Approximate values from a learned model for possibly hypothetical materials (not calculations)

ordered Sr0.75Ca0.25O (Cmmm, no. 65), calcium-site vanadium, at the allowed chemical potentials that minimize its formation energy | ML-r2SCAN with HSE06 band edges (remark: further charges may be stable) | formation energy at the VBM for charge state +2 -4.15 eV
ZnBa10Ge6As12P2 (Pbam, no. 55) | ML-r2SCAN with spin–orbit coupling | bandgap (r2SCAN, SOC included) 0.36 eV
Ir2Sc3Y2 (C2/m, no. 12) | ML-r²SCAN | avg. Im ε_inter for λ from 800 to 2500 nm 33.9
AlGaBi2O6 (C2/c) | ML-r²SCAN | hole polaron binding energy 189 meV